Machine-learning estimates, not calculations

| formula | symmetry | case | method | association energy (In_Hf[−] + Se_O[0] → (In_Hf–Se_O)[−], positive means attraction) [eV] |
|---|---|---|---|---|
| monoclinic hafnium oxide | P21/c | Se–In complex (Se_O–In_Hf) | ML-predicted HSE06 | 0.56 |